At the ML-r2SCAN with HSE06's shift level, non-crystalline La-Hf-Mg-O (cation ratio La:Hf:Mg = 53:37:10) (remark: a learned potential made the glass; this method failed a lab check) shows a predicted band gap energy by the Tauc method of 5.36 eV.
According to ML-r2SCAN with HSE06's shift, non-crystalline Al-Si-Ca-O (cation ratio Al:Si:Ca = 45:33:22) (remark: a learned potential made the glass; this method failed a lab check) has a predicted band gap energy by the Tauc method of 6.20 eV.
According to ML-r2SCAN with HSE06's shift, non-crystalline germanium-antimony-selenium (20 at.% Ge, 38 at.% Sb and 42 at.% Se) (remark: a learned potential made the glass; this method failed a lab check) has a predicted band gap energy by the Tauc method of 0.64 eV.
At the ML-r2SCAN with HSE06's shift level, non-crystalline Ba-Ta-Nb-O (cation ratio Ba:Ta:Nb = 52:43:5) (remark: a learned potential made the glass; this method failed a lab check) shows a predicted band gap energy by the Tauc method of 5.18 eV.
According to ML-r2SCAN with HSE06's shift, amorphous Ti55La23Ir22 oxide (remark: a learned potential made the glass; this method failed a lab check) has a predicted band gap energy by the Tauc method of 3.79 eV.
According to ML-r2SCAN with HSE06's shift, amorphous B48Si23Hf18Ge11 oxide (remark: a learned potential made the glass; this method failed a lab check) has a predicted band gap energy by the Tauc method of 6.22 eV.
At the ML-r2SCAN with HSE06's shift level, amorphous Zr48Hf43Au9 oxide (remark: a learned potential made the glass; this method failed a lab check) shows a predicted band gap energy by the Tauc method of 4.53 eV.
At the ML-r2SCAN with HSE06's shift level, non-crystalline Si₁₈.₁P₁₇.₄O₃₄.₂N₃₀.₃ (remark: a learned potential made the glass; this method failed a lab check) shows a predicted band gap energy by the Tauc method of 5.28 eV.
According to ML-r2SCAN with HSE06's shift, non-crystalline Ta-Si-Al-O (cation ratio Ta:Si:Al = 49:42:9) (remark: a learned potential made the glass; this method failed a lab check) has a predicted band gap energy by the Tauc method of 5.02 eV.
According to ML-r2SCAN with HSE06's shift, non-crystalline In/B-doped SnO₂ (15 cation % In and 7 cation % B) (remark: a learned potential made the glass; this method failed a lab check) has a predicted band gap energy by the Tauc method of 2.27 eV.
At the ML-r2SCAN with HSE06's shift level, amorphous Hf54Al29Nb17 oxide (remark: a learned potential made the glass; this method failed a lab check) shows a predicted band gap energy by the Tauc method of 4.41 eV.
At the ML-r2SCAN with HSE06's shift level, non-crystalline iron-arsenic-tellurium (41 at.% Fe, 39 at.% As and 20 at.% Te) (remark: a learned potential made the glass; this method failed a lab check) shows a predicted band gap energy by the Tauc method of 1.53 eV.
At the ML-r2SCAN with HSE06's shift level, amorphous P26S46Se28 (remark: a learned potential made the glass; this method failed a lab check) shows a predicted band gap energy by the Tauc method of 2.19 eV.
According to ML-r2SCAN with HSE06's shift, non-crystalline Sn-Mg-Hf-O (cation ratio Sn:Mg:Hf = 64:25:11) (remark: a learned potential made the glass; this method failed a lab check) has a predicted band gap energy by the Tauc method of 2.95 eV.
At the ML-r2SCAN with HSE06's shift level, amorphous La42Ta30Nb28 oxide (remark: a learned potential made the glass; this method failed a lab check) shows a predicted band gap energy by the Tauc method of 4.69 eV.
According to ML-r2SCAN with HSE06's shift, non-crystalline Ge/Sr-doped SiO₂ (11 cation % Ge and 11 cation % Sr) (remark: a learned potential made the glass; this method failed a lab check) has a predicted band gap energy by the Tauc method of 6.08 eV.